{"formula": "Cu3POSe3", "sg": "Cm", "case": "Dy-on-Cu substitution", "xc": "ML-r2SCAN with HSE06 band edges", "remark": "further charges may be stable; 4f levels left out", "trap level E_t − E_v (+/0) [eV]": 0.82}
{"formula": "rhombohedral S2Zr", "sg": "R-3m, no. 166", "case": "Nb-for-Zr substitution (Nb(Zr))", "xc": "ML-r2SCAN+rVV10 with HSE06 band edges", "remark": "further charges may be stable", "trap level E_t − E_v (+/0) [eV]": 1.04}
{"formula": "monoclinic C9H7FO4Zn", "sg": "C2/c, no. 15", "case": "O vacancy (V(O))", "xc": "ML-hybrid DFT (HSE06)", "remark": "further charges may be stable", "trap level E_t − E_v (+/0) [eV]": 1.82}
{"formula": "tetragonal FSTb", "sg": "P4/nmm, no. 129", "case": "Zr-for-Tb substitution (Zr(Tb))", "xc": "ML-r2SCAN with HSE06 band edges", "remark": "further charges may be stable; 4f levels left out", "trap level E_t − E_v (+/0) [eV]": 2.01}
{"formula": "tetragonal ordered Mg0.4Cd0.6Se", "sg": "I-4m2, no. 119", "case": "Ag-for-Mg substitution (Ag(Mg))", "xc": "ML-hybrid DFT (HSE06)", "remark": "further charges may be stable", "trap level E_t − E_v (+/0) [eV]": 0.01}
{"formula": "monoclinic Ga2Te3", "sg": "Cc, no. 9", "case": "Cl-for-Te substitution (Cl(Te))", "xc": "ML-r2SCAN+rVV10 with HSE06 band edges", "remark": "further charges may be stable", "trap level E_t − E_v (+/0) [eV]": 0.99}
{"formula": "tetragonal Cu3PSe4", "sg": "I-42m, no. 121", "case": "Ni-for-Cu substitution (Ni(Cu))", "xc": "ML-DD-RSH-CAM", "remark": "further charges may be stable", "trap level E_t − E_v (+/0) [eV]": 0.95}
{"formula": "orthorhombic In2P4Sr3", "sg": "Pnnm, no. 58", "case": "O-for-P substitution (O(P))", "xc": "ML-hybrid DFT (HSE06)", "remark": "further charges may be stable", "trap level E_t − E_v (+/0) [eV]": 1.02}
{"formula": "tetragonal BeCd3Te4", "sg": "I-42m, no. 121", "case": "native Cd interstitial (Cd(i))", "xc": "ML-hybrid DFT (HSE06)", "remark": "further charges may be stable", "trap level E_t − E_v (+/0) [eV]": 1.42}
{"formula": "orthorhombic ordered Cd0.75Mg0.25O", "sg": "Pmn21, no. 31", "case": "Al-for-Cd substitution (Al(Cd))", "xc": "ML-hybrid DFT (HSE06)", "remark": "further charges may be stable", "trap level E_t − E_v (+/0) [eV]": 1.85}
{"formula": "monoclinic BGa3S4Te2", "sg": "P2/m, no. 10", "case": "antisite S on the Te sublattice (S(Te))", "xc": "ML-r2SCAN+rVV10 with HSE06 band edges", "remark": "further charges may be stable", "trap level E_t − E_v (+/0) [eV]": 0.03}
{"formula": "monoclinic CsPbS4V", "sg": "P21/m, no. 11", "case": "S vacancy (Vac(S))", "xc": "ML-hybrid DFT (HSE06)", "remark": "further charges may be stable", "trap level E_t − E_v (+/0) [eV]": 1.98}
{"formula": "BaMg(HfO3)2", "sg": "R-3c", "case": "interstitial Mg", "xc": "ML-r2SCAN with HSE06 band edges", "remark": "further charges may be stable", "trap level E_t − E_v (+/0) [eV]": 5.22}
{"formula": "orthorhombic BaIn2Se4", "sg": "Fddd, no. 70", "case": "Sn-for-In substitution (Sn(In))", "xc": "ML-r2SCAN+rVV10 with HSE06 band edges", "remark": "further charges may be stable", "trap level E_t − E_v (+/0) [eV]": 1.97}
{"formula": "tetragonal O7Sr3Ti2", "sg": "I4/mmm, no. 139", "case": "vanadium-for-Ti substitution", "xc": "ML-hybrid DFT (HSE06)", "remark": "further charges may be stable", "trap level E_t − E_v (+/0) [eV]": 1.86}
{"formula": "tetragonal GeS2", "sg": "I-42d, no. 122", "case": "Sb-for-Ge substitution (Sb(Ge))", "xc": "ML-hybrid DFT (HSE06)", "remark": "further charges may be stable", "trap level E_t − E_v (+/0) [eV]": 1.85}
{"formula": "tetragonal Ag2InScSe4", "sg": "I-4, no. 82", "case": "Ni-for-In substitution (Ni(In))", "xc": "ML-r2SCAN+rVV10 with HSE06 band edges", "remark": "further charges may be stable", "trap level E_t − E_v (+/0) [eV]": 0.19}
{"formula": "tetragonal AgInS4Zn2", "sg": "I-42m, no. 121", "case": "Al-for-Zn substitution (Al(Zn))", "xc": "ML-hybrid DFT (HSE06)", "remark": "further charges may be stable", "trap level E_t − E_v (+/0) [eV]": 2.17}
{"formula": "stannite Ag2GeSe4Zn", "case": "Sn-for-Ag substitution (Sn(Ag))", "xc": "ML-hybrid DFT (HSE06)", "remark": "further charges may be stable", "trap level E_t − E_v (+/0) [eV]": 0.84}
{"formula": "orthorhombic Al2Ca5P6", "sg": "Pbam, no. 55", "case": "Ge-for-P substitution (Ge(P))", "xc": "ML-r2SCAN with HSE06 band edges", "remark": "further charges may be stable", "trap level E_t − E_v (+/0) [eV]": 0.13}
{"formula": "Cu2CdGeTe2Se2", "sg": "Fmm2", "case": "Sb on Ge's site", "xc": "ML-r2SCAN+rVV10 with HSE06 band edges", "remark": "further charges may be stable", "trap level E_t − E_v (+/0) [eV]": 0.46}
{"formula": "tetragonal FeMg4O5", "sg": "I4/m, no. 87", "case": "native Mg interstitial (Mg(i))", "xc": "ML-r2SCAN with HSE06 band edges", "remark": "further charges may be stable", "trap level E_t − E_v (+/0) [eV]": 3.50}
{"formula": "orthorhombic BO6PdTa", "sg": "Pna21, no. 33", "case": "Cl-for-O substitution (Cl(O))", "xc": "ML-r2SCAN with HSE06 band edges", "remark": "further charges may be stable", "trap level E_t − E_v (+/0) [eV]": 1.98}
{"formula": "monoclinic O15Si5Sr6", "sg": "C2, no. 5", "case": "O vacancy (V(O))", "xc": "ML-r2SCAN with HSE06 band edges", "remark": "further charges may be stable", "trap level E_t − E_v (+/0) [eV]": 1.48}